These notes report only estimates from a machine-learned model of what the named methods would give, not calculations or measurements. Some random noise has been added.

The ML-predicted HSE06 number for the binding energy of the complex (neutral pair from neutral constituents, positive means attraction) of Zr on Ge's site next to interstitial W in zinc-blende SiGe (F-43m, an ordered alloy) is 1.3 eV.
The value we adopt for the ML-predicted HSE06 binding energy (neutral defects, isolated defects minus complex) of gallium substituting for germanium adjacent to interstitial manganese in zinc-blende Si₀.₅Ge₀.₅ (F4̄3m, #216, an ordered alloy) is about 1.4 eV.
Within the ML-predicted HSE06 approximation, the pair binding energy (isolated defects minus complex) for neutral defects for Bᵢ-Zr_Ge in germanium (Ge) takes the value about 1.70 eV.
With ML-predicted HSE06, the binding energy (positive if they attract) (between neutral defects) for the (Pt<sub>Ge</sub>–Pd<sub>i</sub>) defect complex in zincblende SiGe (an ordered alloy) is 1.3 eV.
